{"formula": "RhV3W4", "sg": "P4/mmm", "xc": "ML-r²SCAN", "highest plasma frequency [eV]": 5.29}
{"formula": "Zn5AuGa2", "sg": "I4/mmm", "xc": "ML-r²SCAN", "highest plasma frequency [eV]": 9.41}
{"formula": "Ti6NbIr5", "sg": "Immm, #71", "xc": "ML-r²SCAN", "highest plasma frequency [eV]": 4.62}
{"formula": "Ca3ZnC", "sg": "Cmcm, #63", "xc": "ML-r²SCAN", "highest plasma frequency [eV]": 3.40}
{"formula": "CaInTi", "sg": "R3m", "xc": "ML-r²SCAN", "highest plasma frequency [eV]": 1.79}
{"formula": "Sr2TiPdAs2O2", "sg": "P-4m2", "xc": "ML-r²SCAN", "highest plasma frequency [eV]": 3.33}
{"formula": "V15Ni3SnPt8", "sg": "Cmmm, #65", "xc": "ML-r²SCAN", "highest plasma frequency [eV]": 3.01}
{"formula": "Ca12Hf16VCr3", "sg": "P21/m", "xc": "ML-r²SCAN", "highest plasma frequency [eV]": 2.04}
{"formula": "ordered Ba0.5Ca1.5Al", "sg": "Pmc21, #26", "xc": "ML-r²SCAN", "highest plasma frequency [eV]": 1.97}
{"formula": "Zr3Co2Ge3", "sg": "C2/m, #12", "xc": "ML-r²SCAN", "highest plasma frequency [eV]": 2.42}
{"formula": "CaPdInGe", "sg": "Cmc21", "xc": "ML-r²SCAN", "highest plasma frequency [eV]": 4.84}
{"formula": "Sn14GaBi", "sg": "P4/mmm, #123", "xc": "ML-r²SCAN", "highest plasma frequency [eV]": 8.40}
{"formula": "YZrIr", "sg": "P4/nmm, #129", "xc": "ML-r²SCAN", "highest plasma frequency [eV]": 3.90}
{"formula": "Sc3CoB7", "sg": "Cmcm, #63", "xc": "ML-r²SCAN", "highest plasma frequency [eV]": 2.87}
{"formula": "La3MoAs5", "sg": "P63/mcm, #193", "xc": "ML-r²SCAN", "highest plasma frequency [eV]": 4.36}
{"formula": "Ga6Tc2Sn3Ru", "sg": "P42/mmc, #131", "xc": "ML-r2SCAN+rVV10", "highest plasma frequency [eV]": 2.88}